formula, symmetry, system, method, result
VAs2O7, I41/amd, at 300 K, ML-r2SCAN+U, isotopically pure lattice thermal conductivity 5 W/mK
RaTaNbTe4, Pbcm, temperature: 300, ML-r2SCAN meta-GGA, "isotopically pure average lattice thermal conductivity at room temperature (r2SCAN, BTE) 1.7 W/mK"